ML-DFT-r2SCAN gives CaSrIrO4 (I4mm) a sunlight absorbed by an opaque piece of 69.6 %.

ML-DFT-r2SCAN predicts that Mg₂Pt₅Cu₅ (Pmmm) has a sunlight absorbed by an opaque piece of 34.0 %.

ML-DFT-r2SCAN predicts that Nb₂₈Fe₂Pd₃W₂ (P3m1) has a sunlight absorbed by an opaque piece of 30.9 %.

ML-DFT-r2SCAN predicts that Ir₂PtZnIn (P2₁/m) has a sunlight absorbed by an opaque piece of 36.8 %.

ML-DFT-r2SCAN gives Mg₄Cu₂Ga₃ (P-1) a sunlight absorbed by an opaque piece of 25.4 %.

ML-DFT-r2SCAN predicts that TiCoRhIr (P3m1) has a sunlight absorbed by an opaque piece of 38.7 %.

ML-DFT-r2SCAN predicts that ZrAgCd (P6₃/mmc) has a sunlight absorbed by an opaque piece of 36.2 %.

ML-DFT-r2SCAN predicts that Ta₃TiNbGa₅ (P4/m) has a sunlight absorbed by an opaque piece of 42.1 %.